## PrLu8Y7O16(O2)8 (space group Cm, No. 8), point defect H(i)
an ML model of the study of a defect (r2SCAN, against HSE06's band edges) results
remark: further charges may be stable
defect formation energy at mid-gap under the most favorable growth conditions: 0.67 eV

## Sb2S2Se (space group R-3m), Ge on Sb's site, in the growth that favours it most
ML-r2SCAN+rVV10 with HSE06 band edges results
remark: further charges may be stable
ΔHf (EF = E_VBM + Eg/2): 0.14 eV